1. TiIr2O6 (titanium iridium oxide) (P-421m), (110) surface plane: ML-RPBE adsorption energy of OH by RPBE -0.02 eV
2. amorphous Ba52Al34Si14 oxide: ML-r²SCAN+rVV10 (remark: a learned potential made the glass) Young's modulus 55 GPa
3. CsMgF3 (cesium magnesium fluoride) (P63/mmc): ML-r²SCAN+U (remark: without LO-TO splitting) highest zone-center phonon 524 cm⁻¹
4. Cu15Te3Se4S8 (P-1): ML-hybrid DFT (HSE06) predicted band gap 0.00 eV
5. amorphous Zr56Hf44 oxynitride with 15% N: ML-r²SCAN+rVV10 (remark: a learned potential made the glass) density 7.39 g/cm³
6. Ge(SeO3)2 (Pa-3), N on O's site: ML-r²SCAN with HSE06 band edges (remark: further charges may be stable) transition level above valence band (0/-1) 2.59 eV
7. Na2PuCl6 (sodium plutonium chloride) (R-3): ML-HSE06+D3 predicted band gap 2.86 eV
8. Ca3Zr2N4 (calcium zirconium nitride) (C2/m), (31-2) surface plane: an ML model of the study of adsorption in HSE06 (starting from r²SCAN's structures) adsorption energy of Cl by HSE06 -2.97 eV
9. V-Ta-Pt-Au compound VTa7PtAu3 (P2/m), (001) surface plane: ML-RPBE adsorption energy of H by RPBE 0.06 eV
10. glassy TaSiYOx (Ta:Si:Y = 55:29:16): ML-DFT (r2SCAN) (remark: a learned potential made the glass) formation energy -3.07 eV/atom
11. Hf2La2O5Te2 (I4/mmm), (103) surface plane, from the bulk band edges: ML-hybrid DFT (HSE06) ionization energy 4.52 eV
12. Ni3Sn4 on AlN(0001): ML-r²SCAN with HSE06 band edges (remark: this method failed a lab check) electron barrier 2.47 eV
13. As7PO20 (P1), O on As's site: ML-DD-RSH-CAM (remark: further charges may be stable) transition level above valence band (+1/0) 2.23 eV
14. glassy aluminum lanthanum oxide (Al0.69La0.31O1.5): ML-DFT (r2SCAN) (remark: a learned potential made the glass) static dielectric constant 13.8
15. Nb-Mo-Ni compound Nb6MoNi (I4/mmm): ML-DFT (PBEsol) phonon-limited resistivity at 300 K 24.9 μΩ cm
16. GePN3 (P21), C on N's site, in the growth that favours it most: ML-r²SCAN with HSE06 band edges (remark: further charges may be stable) formation energy with Fermi level in mid gap 2.10 eV
17. Na9Li3Fe6V8O32 (R3): ML-r²SCAN+U (remark: without LO-TO splitting) highest zone-center phonon 879 cm⁻¹
18. Ce2InC (cerium indium carbide) (P63/mmc), (10-10) surface plane: ML-DFT (r2SCAN) adsorption energy of F by r2SCAN -2.64 eV
19. amorphous Ge59As13Te10Se18: ML-r²SCAN+D3 (remark: a learned potential made the glass) formation energy 0.00 eV/atom
20. glassy In-Ga-Sn-O (cation ratio In:Ga:Sn = 56:40:4): ML-r²SCAN+rVV10 (remark: a learned potential made the glass) density 6.30 g/cm³
21. Er4OTe3IF3 (P3m1): ML-r²SCAN+rVV10 formation energy -2.92 eV per atom
22. SrHf0.25Ge0.75O3/BaZrO3 grown on SrTiO3(001): an ML model of a dielectric-dependent hybrid + spin-orbit coupling (remark: this method failed a lab check) hole barrier from the first layer into the second 0.23 eV
23. Ga2VNb3Ca6O19 (P1): ML-DFT (r2SCAN) static dielectric constant 51.1
24. CuFeO2(01-12) (R-3m)/BaSnO3(100) (Pm-3m) junction, fit 4: ML-r²SCAN+rVV10 with HSE06 band edges valence offset (film less substrate) 1.97 eV
25. SrSbSe3 (P212121): ML-r²SCAN+rVV10 hole mass 0.90 m_e
26. Nb2Se3 on ZnO(10-10): ML-r²SCAN with HSE06 band edges (remark: this method failed a lab check) electron barrier 0.12 eV
27. Sr2NaIO6 (Fm-3m): ML-DFT (r2SCAN) (remark: without LO-TO splitting) highest zone-center phonon 774 cm⁻¹
28. Na2S (disodium sulfide) (Fm-3m): ML-DFT (r2SCAN) (remark: without LO-TO splitting) highest zone-center phonon 223 cm⁻¹
29. V4CrSi3 (vanadium chromium silicide) (I4/mcm), (310) surface plane: ML-DFT (r2SCAN) surface energy 2.54 J/m²
30. Pr4NSe3Cl3 (P63mc): ML-DFT (r2SCAN) static dielectric constant 15.8
31. AgNd2AsS2 (R-3m): ML-r²SCAN+rVV10 shear modulus 28.8 GPa
32. MoTe2(0001) (P63/mmc) covered by WN(10-12) (P-6m2): ML-r²SCAN+rVV10 (remark: this method failed a lab check) work of separation 1.46 J/m²